LuBSe3 [R-3c]
functional: ML-r²SCAN
remark: without LO-TO splitting
maximum zone-center phonon frequency (no LO-TO splitting): 719 1/cm